| Crystal | Space group | Method | Static ε$_{r}$ |
|---|---|---|---|
| YScGe3N2O6 | C2/c | ML-r2SCAN | 12 |